# Estimates from a network trained on simulations for possibly hypothetical materials

With ML-DFT (r2SCAN), we obtain for B-doped Co at 550 K a segregation free energy at grain boundaries (ΔF$_{seg}$) of -1.47 eV.
With ML-r2SCAN+rVV10 with HSE06 band edges, we obtain for a Ge$_\text{B}$ center in tetragonal TlCu$_{16}$B$_{15}$Se$_{32}$ (I$\bar{4}$) (remark: further charges may be stable) an acceptor ionization energy (0/−1) of 1.23 eV.
Calculations on Hf3GaSi9 (Amm2) with ML-DFT (r2SCAN) yield an electron-phonon resistivity at 300 K of 24.2 uOhm cm.
With ML-r2SCAN+rVV10 with HSE06 band edges, we obtain for Sr-terminated SrZrO$_{3}$ (101) (orthorhombic perovskite type) covered by Tl (0001) an electron Schottky barrier of 2.11 eV.